Rough figures, taken from calculations and perturbed at random

compound  symmetry  system  functional  remark  complex binding energy (energy cost of separating the pair) for neutral pair from neutral constituents [eV]
wurtzite ZnO  P63mc  Li on Zn's site next to Li on Zn's site  approximate hybrid DFT (HSE06)  a level of Li_Zn(0) may be missing; Li_Zn probably holds its hole too weakly here  0.3